{"formula": "TlNiInI6", "sg": "No. 149", "xc": "ML-hybrid DFT (HSE06)", "estimated Eg [eV]": 2.1}
{"formula": "CrTaThTe4", "sg": "No. 8", "xc": "ML-hybrid DFT (HSE06)", "estimated Eg [eV]": 0.0}
{"formula": "Ba2Np2O7", "sg": "No. 1", "xc": "ML-hybrid DFT (HSE06)", "estimated Eg [eV]": 2.8}
{"formula": "Na2ReBr2Cl4", "sg": "No. 139", "xc": "ML-hybrid DFT (HSE06)", "estimated Eg [eV]": 2.8}
{"formula": "Hf7SeO16", "sg": "No. 119", "xc": "ML-hybrid DFT (HSE06)", "estimated Eg [eV]": 4.7}
{"formula": "Al4Sn12C15", "sg": "No. 217", "xc": "ML-hybrid DFT (HSE06)", "estimated Eg [eV]": 1.6}
{"formula": "Y2ZnAs2Se", "sg": "No. 166", "xc": "ML-hybrid DFT (HSE06)", "estimated Eg [eV]": 0.7}
{"formula": "Gd2Zr3Zn2Ge2O15", "sg": "P1", "xc": "ML-hybrid DFT (HSE06)", "estimated Eg [eV]": 5.2}
{"formula": "Mg3AsN", "sg": "No. 74", "xc": "ML-PBE0", "estimated Eg [eV]": 2.7}
{"formula": "Tl2MoO6", "sg": "No. 136", "xc": "ML-DD-RSH-CAM with spin-orbit coupling", "estimated Eg [eV]": 2.0}
{"formula": "LiTa3Ir4Sb4", "sg": "No. 121", "xc": "ML-hybrid DFT (HSE06)", "estimated Eg [eV]": 1.4}
{"formula": "Ba2CaMg5AsPd5", "sg": "No. 69", "xc": "ML-hybrid DFT (HSE06)", "estimated Eg [eV]": 0.0}
{"formula": "Be7ZnSnC2N4", "sg": "No. 122", "xc": "ML-DD-r2SCANH with spin-orbit coupling", "estimated Eg [eV]": 3.1}
{"formula": "Rb2USnSe4", "sg": "No. 10", "xc": "ML-hybrid DFT (HSE06)", "estimated Eg [eV]": 1.7}
{"formula": "K2AgCu2Cl6", "sg": "No. 12", "xc": "ML-hybrid DFT (HSE06)", "estimated Eg [eV]": 0.0}
{"formula": "Sb2O5", "sg": "C2/m", "xc": "ML-GW (G0W0@r2SCAN)", "estimated Eg [eV]": 3.1}
{"formula": "Y3In(AsO4)4", "sg": "No. 1", "xc": "ML-hybrid DFT (HSE06)", "estimated Eg [eV]": 5.1}
{"formula": "Na2HfO3", "sg": "No. 65", "xc": "ML-hybrid DFT (HSE06)", "estimated Eg [eV]": 5.8}
{"formula": "Na2Mg2Al7P9", "sg": "No. 160", "xc": "ML-hybrid DFT (HSE06)", "estimated Eg [eV]": 1.8}
{"formula": "K4Hg2PoSe", "sg": "No. 141", "xc": "ML-hybrid DFT (HSE06)", "estimated Eg [eV]": 2.1}
{"formula": "CuEr2S4", "sg": "Fd-3m", "xc": "ML-hybrid DFT (HSE06)", "remark": "4f levels left out", "estimated Eg [eV]": 0.0}
{"formula": "CuInF6", "sg": "R-3", "xc": "ML-hybrid DFT (HSE06)", "estimated Eg [eV]": 3.9}
{"formula": "AgZnInTe3", "sg": "No. 122", "xc": "ML-DD-RSH-CAM with spin-orbit coupling", "estimated Eg [eV]": 1.3}
{"formula": "AlZn4AgP8S24", "sg": "No. 14", "xc": "ML-hybrid DFT (HSE06)", "estimated Eg [eV]": 3.2}
{"formula": "Ca5SnSi2O8I4", "sg": "No. 1", "xc": "ML-hybrid DFT (HSE06)", "estimated Eg [eV]": 4.4}
{"formula": "NbAl4Au", "sg": "No. 216", "xc": "ML-hybrid DFT (HSE06)", "estimated Eg [eV]": 0.0}
{"formula": "Tl4PuS4", "sg": "P1", "xc": "ML-QSGW", "estimated Eg [eV]": 1.7}
{"formula": "ScGa3Te6", "sg": "No. 26", "xc": "ML-hybrid DFT (HSE06)", "estimated Eg [eV]": 1.2}
{"formula": "BaSiPb3S10", "sg": "No. 5", "xc": "ML-hybrid DFT (HSE06)", "estimated Eg [eV]": 2.3}
{"formula": "AgSc5Te8", "sg": "No. 12", "xc": "ML-G0W0 with spin-orbit coupling", "estimated Eg [eV]": 0.9}
{"formula": "Li5Ni4MnO10", "sg": "No. 2", "xc": "ML-hybrid DFT (HSE06)", "estimated Eg [eV]": 1.4}
{"formula": "FrSc(SeO4)2", "sg": "No. 147", "xc": "ML-hybrid DFT (HSE06)", "estimated Eg [eV]": 6.1}